Estimated by a model fitted to DFT

According to estimated HSE06 hybrid DFT, diffusion of interstitial Nb in zirconium(IV) silicate (ZrSiO4) (No. 141) (zircon-type, charge state +5) has a migration barrier of 1.09 eV. At the ML-estimated r2SCAN meta-GGA level, Co migration by the interstitial mechanism in ZrO2 (P42/nmc) (tetragonal, charge +1) shows a migration barrier of 2.13 eV. At the ML-estimated r2SCAN meta-GGA level, diffusion of interstitial Lu in yttrium sesquioxide (Y2O3) (No. 206) (bixbyite, charge state +3) shows a migration barrier of 1.96 eV. At the ML-r2SCAN meta-GGA level, diffusion of interstitial Cr in tin(IV) oxide (SnO2) (No. 136) (rutile, charge state +2) shows a migration barrier of 0.83 eV. According to ML-HSE06 hybrid DFT, the Ba–vacancy pair moving on the Hf sublattice in hafnium(IV) oxide (HfO2) (No. 14) (monoclinic, charge state -6) has a migration barrier of 3.22 eV. According to surrogate r2SCAN meta-GGA, Sn migration by the interstitial mechanism in YF3 (Pnma) (orthorhombic, charge +4) has a migration barrier of 2.02 eV. At the surrogate r2SCAN meta-GGA level, Se migration by the interstitial mechanism in GeO2 (P42/mnm) (rutile, charge -2) shows a migration barrier of 0.99 eV. At the ML-estimated HSE06 hybrid DFT level, the Pd–vacancy pair moving on the C sublattice in carbon (C) (No. 227) (diamond-cubic, charge state +1) shows a migration barrier of 8.16 eV. According to estimated r2SCAN meta-GGA, the P–vacancy pair moving on the O sublattice in beryllium monoxide (BeO) (No. 186) (wurtzite, charge state +3) has a migration barrier of 2.67 eV. According to surrogate r2SCAN meta-GGA, diffusion of interstitial Zr in carborundum (SiC) (No. 186) (4H, charge state +2) has a migration barrier of 2.25 eV. According to ML-estimated r2SCAN meta-GGA, the Na–vacancy pair moving on the In sublattice in indium monophosphide (InP) (No. 216) (zinc-blende, charge state -5) has a migration barrier of 1.68 eV. According to ML-predicted HSE06 hybrid DFT, diffusion of interstitial Cd in boron monoarsenide (BAs) (No. 216) (zinc-blende, charge state 0) has a migration barrier of 1.44 eV. At the estimated r2SCAN meta-GGA level, B migration by the vacancy mechanism in GaP (F-43m) (zinc-blende, on Ga's site, paired with a vacancy of Ga, charge -3) shows a migration barrier of 2.34 eV. According to ML-r2SCAN meta-GGA, diffusion of interstitial Co in lanthanum sesquioxide (La2O3) (No. 164) (hexagonal, charge state +3) has a migration barrier of 1.4 eV. At the ML-predicted HSE06 hybrid DFT level, diffusion of interstitial Be in tungsten(IV) selenide (WSe2) (No. 194) (bulk 2H, charge state 0) shows a migration barrier of 0.98 eV. According to ML-predicted r2SCAN meta-GGA, the Bi–vacancy pair moving on the Rh sublattice in elemental rhodium (Rh) (No. 225) (fcc) has a migration barrier of 2.06 eV.